Predictions of a model fitted to DFT for known or invented materials (not first-principles results)

Calculations on Tb3Mn2Al13Fe9O40 in P-1 with ML-r2SCAN+U yield an electron band mass of 16.7 m₀.
With ML-r2SCAN+rVV10, we obtain for RbNa2Bi in Pmmn an electron band mass of 0.091 m₀.
Calculations on CsSnAtO6 in P1 with ML-r2SCAN+U yield an electron band mass of 0.74 m₀.
Calculations on CsAgZnO2 in Cmme with ML-r2SCAN+rVV10 yield an electron band mass of 0.66 m₀.
Calculations on Sr2InAlO5 in P21/m with ML-DFT (r2SCAN) yield an electron band mass of 0.41 m₀.
With ML-r2SCAN+U, we obtain for K3MgMn2F9 in P-3m1 an electron band mass of 0.53 m₀.
Calculations on Ge3B2Se5SO7 in Cm (carriers: electrons) with ML-HSE06 with spin-orbit coupling where it matters, over all directions yield an electron band mass of 0.62 m₀.
With ML-DFT (r2SCAN), we obtain for barium hydroxide bromide in R-3 an electron band mass of 0.41 m₀.